ML estimates for real and hypothetical materials (not simulated directly):

Cs5Ta2Nb3O10F10 (010) surface (Pc, no. 7), from the bulk band edges by ML-HSE06 hybrid DFT => ionization potential (IP) 5.2 eV